Output of a DFT surrogate for possibly hypothetical materials (not simulated directly)

Compound; Method; Remark; Static dielectric constant ε0
a-In34Se30Ge23Te13; ML-r²SCAN; a learned potential made the glass; 28